Estimates for ideal, clean interfaces

Crystal & Theory & Remark & Work of separation [J/m²] \\
\hline
Pnma ZrPtGe(001) on Fd-3m Si(111) & ML-predicted r2SCAN+rVV10 & this method failed a lab check: work of separation & 3.3 \\
L12 NbRh3(100)/cubic AlAs(100) & ML-predicted r2SCAN+rVV10 & this method failed a lab check: work of separation & 3.6 \\
Mo(110) on a TiO2(101) (rutile type) substrate & ML-predicted r2SCAN+rVV10 & this method failed a lab check: a work of adhesion's change between two substrates & 2.5 \\
Pm-3m TbHg(100) on Pm-3m ZrRh3(100) & ML-predicted r2SCAN+rVV10 & - & 4.1 \\
cubic Fe(100)/Pu2C3-type Y2C3(100) & ML-predicted r2SCAN+rVV10 & - & 2.5 \\
hexagonal InN(10-10)/tetragonal SrO2(001) & ML-predicted r2SCAN+rVV10 & - & 0.8 \\
Fm-3m Pt(100) on Fd-3m LiGa(100) & ML-predicted r2SCAN+rVV10 & - & 4.3 \\
Rh(111) on Sn-ended Zr2SnC(0001) (211 MAX structure) & ML-predicted r2SCAN+rVV10 & this method has passed no lab check, and failed one on pairs that react & 3.8 \\
body-centered cubic Li(110)/trigonal TiSe2(0001) & ML-predicted r2SCAN+rVV10 & - & 1.9 \\
hexagonal YSi2(11-20)/cubic BAs(111)A & ML-predicted r2SCAN+rVV10 & this method failed a lab check: work of separation & 1.5 \\
cubic ScAl3(100)/cubic AuZn(110) & ML-predicted r2SCAN+rVV10 & - & 2.5 \\
orthorhombic InPO4(011)/zinc-blende BN(100) & ML-predicted r2SCAN+rVV10 & - & 2.2 \\
cubic TaIr3(100)/tetragonal Ta2B(001) & ML-predicted r2SCAN+rVV10 & - & 6.7 \\
α-CaF2(111)/cubic PbTe(100) & ML-predicted r2SCAN+rVV10 & - & 0.3 \\
Fm-3m Pb(100) on Cmcm BaCu4S3(021) & ML-predicted r2SCAN+rVV10 & this method failed a lab check: work of separation & 0.7 \\
Fm-3m Fe3Al(100) on Pm-3m PbTiO3(110) & ML-predicted r2SCAN+rVV10 & this method failed a lab check: work of separation & 2.3 \\